Surrogate-model predictions

Pt(110) (Fm-3m)/Ta2Si(112) (I4/mcm) stack
functional: surrogate r²SCAN+rVV10
W_sep: 5.6 J/m2

MgSb2O6(001) (P42/mnm)/CeO2(111) (Fm-3m) stack
functional: surrogate r²SCAN+rVV10
W_sep: 1.6 J/m2

YPt3(100) (Pm-3m)/Mo3B2(110) (P4/mbm) stack
functional: surrogate r²SCAN+rVV10
W_sep: 5.2 J/m2

Cr3Si(110) (Pm-3n)/BaSrTi2O6(100) (I4mm) [perovskite (110)] stack
functional: surrogate r²SCAN+rVV10
remark: this method failed a lab check: work of separation
W_sep: 2.3 J/m2

YSe(100) (Fm-3m)/KMgH3(110) (Pm-3m) stack
functional: surrogate r²SCAN+rVV10
remark: this method failed a lab check: work of separation
W_sep: 0.9 J/m2

P6422 TaSi2(10-11) on P213 RuSi(100)
functional: surrogate r²SCAN+rVV10
remark: this method failed a lab check: work of separation
W_sep: 3.5 J/m2

NbTe4(100) (P4/mcc)/Nb3B4(001) (Immm) stack
functional: surrogate r²SCAN+rVV10
W_sep: 2.6 J/m2

Pm-3m ZrRu(110) on R-3m PdCoO2(01-15)
functional: surrogate r²SCAN+rVV10
W_sep: 3.9 J/m2

BaMg2Sb2(0001) (P-3m1)/K2Se(111) (Fm-3m) stack
functional: surrogate r²SCAN+rVV10
W_sep: 0.5 J/m2

Pnma PdGe(101) on P-4m2 InGaAs2(112) [zincblende (110)]
functional: surrogate r²SCAN+rVV10
remark: this method failed a lab check: work of separation
W_sep: 1.2 J/m2

CuSe2(010) (Pnnm)/Sr2NI(10-14) (R-3m) stack
functional: surrogate r²SCAN+rVV10
remark: this method failed a lab check: work of separation
W_sep: 0.9 J/m2

Dy(10-10) (P63/mmc)/PtGe(001) (Pnma) stack
functional: surrogate r²SCAN+rVV10
W_sep: 3.7 J/m2

Hf(0001) (P63/mmc)/SrCl2(110) (Fm-3m) stack
functional: surrogate r²SCAN+rVV10
remark: this method failed a lab check: work of separation
W_sep: 0.8 J/m2

ZnSe(110) (F-43m)/RuSi(100) (P213) stack
functional: surrogate r²SCAN+rVV10
W_sep: 1.1 J/m2

NiSi2(110) (Fm-3m)/AlSb(110) (F-43m) stack
functional: surrogate r²SCAN+rVV10
remark: this method failed a lab check: work of separation
W_sep: 1.1 J/m2

Pb(001) on TiAl-ended Ti3AlN(111) (antiperovskite structure)
functional: surrogate r²SCAN+rVV10
remark: this method has passed no lab check, and failed one on pairs that react
W_sep: 1.9 J/m2